Surrogate-model predictions

According to ML-r2SCAN+rVV10, P6222 TaGe2(10-10) on Pm-3m TlBr(110) (remark: this method failed a lab check: work of separation) has a separation work of 1.1 J/m².

According to ML-r2SCAN+rVV10, CuMnAs(001) on top of TiGa3(101) has a separation work of 3.1 J/m².

According to ML-r2SCAN+rVV10, I4/mmm Rb2HgO2(001) on R-3 CaSnO3(01-12) has a separation work of 0.9 J/m².

According to ML-r2SCAN+rVV10, Ir3Si(001) on top of ruthenium(10-10) has a separation work of 5.5 J/m².

According to ML-r2SCAN+rVV10, CoPt(001) on top of dirhodium phosphide (100) has a separation work of 5 J/m².

According to ML-r2SCAN+rVV10, magnesium(10-11) on top of thallium(10-10) has a separation work of 1.1 J/m².

According to ML-r2SCAN+rVV10, Os(0001) on CaWO4(112) (scheelite structure) (remark: this method failed a lab check: a work of adhesion's change between two substrates) has an ideal work of separation (W_sep) of 0.9 J/m².

According to ML-r2SCAN+rVV10, zirconium(0001) on top of thorium dioxide (111) (remark: this method failed a lab check: a work of adhesion's change between two substrates) has an ideal work of separation (W_sep) of 1.7 J/m².